Surrogate-model predictions for real and hypothetical materials (not calculations).

1. Ti₃Ta gate electrode on amorphous Al₂O₃, with 7 interfacial O atoms per nm²: ML-r2SCAN meta-GGA (remark: a learned potential made the glass; this method failed a lab check) effective work function 3.72 eV
2. Al₃Ta gate electrode on amorphous SiO₂: ML-r2SCAN meta-GGA (remark: a learned potential made the glass; this method failed a lab check) effective work function 3.98 eV
3. Al3Ag on amorphous SiO2: ML-r2SCAN meta-GGA (remark: a learned potential made the glass; this method failed a lab check) effective work function 3.90 eV
4. Nb₃Hf gate electrode on amorphous SiO₂: ML-r2SCAN meta-GGA (remark: a learned potential made the glass; this method failed a lab check) effective work function 3.85 eV